ML estimates for possibly hypothetical materials (not calculations):

We ran ML-r2SCAN meta-GGA on CuNi5SiSn in P21 and found that its DOS at EF is 0.498 per eV per atom.
We ran ML-r2SCAN meta-GGA on AuFeRhTi in F-43m and found that its DOS at EF is 0.75 per eV per atom.
When Y6CZr5 in P-62m is calculated with ML-r2SCAN meta-GGA, the DOS at EF is 0.92 per eV per atom.
When Y3Ru2Zn3 in Cmcm is calculated with ML-r2SCAN meta-GGA, the DOS at EF is 0.566 per eV per atom.
When Zn2Zr in Cmcm is calculated with ML-r2SCAN meta-GGA, the DOS at EF is 0.557 per eV per atom.
When Ag5As3Ni3Y in C2/m is calculated with ML-r2SCAN meta-GGA, the DOS at EF is 0.368 per eV per atom.
When K2NiAgBr6 in Fd-3m is calculated with ML-r²SCAN+U+rVV10, the DOS at EF is 0.228 per eV per atom.
We ran ML-r2SCAN meta-GGA on Pd2SeTa12Te in P-6m2 and found that its DOS at EF is 0.77 per eV per atom.
We ran ML-r2SCAN meta-GGA on B3CoIr3Si7Ti in P1 and found that its DOS at EF is 0.228 per eV per atom.
We ran ML-r²SCAN+rVV10 on Ag2CoLa8 in C2/m and found that its DOS at EF is 0.95 per eV per atom.
We ran ML-r2SCAN meta-GGA on Co6KN8Si8Y6 in Pmmm and found that its DOS at EF is 0.255 per eV per atom.
When In4Y in I4/m is calculated with ML-r2SCAN meta-GGA, the DOS at EF is 0.459 per eV per atom.
When CaGa2Pt5Sn in P4/mmm is calculated with ML-r2SCAN meta-GGA, the DOS at EF is 0.313 per eV per atom.
We ran ML-r2SCAN meta-GGA on YScPd4Sn2 in R-3m and found that its DOS at EF is 0.428 per eV per atom.
When Ca2RhPdZn in Imm2 is calculated with ML-r2SCAN meta-GGA, the DOS at EF is 0.349 per eV per atom.
We ran ML-r2SCAN meta-GGA on Ag6AlInMg4 in Pmmn and found that its DOS at EF is 0.234 per eV per atom.